Machine-learning estimates, not calculations

ML-HSE06 gives a defect pair of substitutional tantalum on the zirconium site and substitutional lanthanum on the hafnium site (Ta_Zr–La_Hf) in ordered Hf0.5Zr0.5O2 (Pc) (an ordered alloy) an association energy (> 0 is attractive) for neutral defects of 4.26 eV.
surrogate HSE06 gives a defect pair of substitutional boron on the hafnium site and substitutional boron on the hafnium site (B_Hf–B_Hf) in monoclinic HfO2 an association energy (> 0 is attractive) for (B_Hf–B_Hf)^2+ from B_Hf^+ + B_Hf^+ of 2.11 eV.
surrogate HSE06 predicts that Pd on Si's site next to interstitial Na in diamond cubic Si (Fd-3m) has an association energy (> 0 is attractive) for (Pd_Si–Na_i)^- from Pd_Si^- + Na_i^+ + e⁻ of 0.78 eV.
ML-estimated HSE06 gives a vacancy of O next to interstitial N in beta-Ga2O3 (C2/m) an association energy (> 0 is attractive) for n-type limit, E_F = E_c of 1.18 eV.
ML-estimated HSE06 predicts that As on Ga's site next to interstitial Li in wurtzite GaN (P63mc) has an association energy (> 0 is attractive) for neutral defects of 0.4 eV.
surrogate HSE06 predicts that a defect pair of a lithium interstitial defect and substitutional tungsten on the zirconium site (Li_i–W_Zr) in monoclinic ZrO2 (P2_1/c) has an association energy (> 0 is attractive) for Fermi level at the host's own trapped hole's level of -0.1 eV.
surrogate HSE06 predicts that a defect pair of an oxygen interstitial defect and a chlorine interstitial defect (O_i–Cl_i) in 4H-SiC has an association energy (> 0 is attractive) for (Cl_i–O_i)^+ from Cl_i^+ + O_i^0 of 1.21 eV.